These calculated values have been blurred a little, so none is exact.

Using approximate HSE06 hybrid DFT, we find that the migration barrier height along [1 0 0] for Be migration by the interstitial mechanism in HfZrO4 (Pc, ordered ferroelectric, charge +2) is 1.05 eV.
The migration barrier in all three dimensions that approximate HSE06 hybrid DFT assigns to diffusion of Mg-site Cd via Mg vacancies in magnesium oxide (Fm-3m, cubic, rock-salt, charge state -2) is about 1.86 eV.
We report the approximate HSE06 hybrid DFT migration barrier height along [0 0 1] for interstitial Zr (Zr_i) diffusion in hafnium oxide (Pca2_1, orthorhombic, polar orthorhombic, charge state +4) (remark: r2SCAN's barrier changed by +0.48 eV from the smaller supercell to the larger, so it may not be converged in the cell's size) as 3.49 eV.
[approximate HSE06 hybrid DFT] The migration barrier in all three dimensions for interstitial Cl (Cl_i) diffusion in boron arsenide (F-43m, cubic, zinc-blende, charge state -1) is 1.7 eV.
With approximate r2SCAN meta-GGA, the migration barrier in all three dimensions for interstitial Co (Co_i) diffusion in YAG (Ia-3d, cubic, garnet, charge state +3, unpaired electrons: 4) is about 1.56 eV.
Based on approximate HSE06 hybrid DFT, the migration barrier in the (0 0 1) plane for interstitial Li (Li_i) diffusion in beryllium oxide (P6_3mc, hexagonal, wurtzite, charge state +1) is estimated at about 1.2 eV.
For the migration barrier in the (0 0 1) plane for interstitial Si (Si_i) diffusion in lanthanum oxide (P-3m1, trigonal, hexagonal, charge state +4) (remark: The lowest form's or the saddle's largest moves, in the smaller cell and then in HSE06, add up to over 0.8 Å, so HSE06's value is less sure), the approximate HSE06 hybrid DFT value is 2.32 eV.
Next is Mn migration by the interstitial mechanism in HfO2 (P21/c, monoclinic, charge +2, unpaired electrons: 3) (remark: If the spin changes on the way, to 5 unpaired electrons, the barrier in r2SCAN could be as low as 2.97 eV; If the spin changes on the way, to 5 unpaired electrons, the barrier in HSE06 could be as low as 2.69 eV), where approximate HSE06 hybrid DFT puts the migration barrier height along [1 0 1] at about 3.7 eV.
Our approximate r2SCAN meta-GGA estimate of the migration barrier in all three dimensions for F migration by the interstitial mechanism in SiC (F-43m, 3C, charge -1) (remark: At the lowest form or the saddle a carrier is only weakly bound, and spreads over much of the supercell; At the highest saddle the closed shell isn't the lowest electronic state) is 2.7 eV.
Approximate r2SCAN meta-GGA migration barrier in the (0 0 1) plane for interstitial Co (Co_i) diffusion in silicon carbide (P6_3mc, hexagonal, 4H, charge state +1, unpaired electrons: 2): about 1.92 eV.
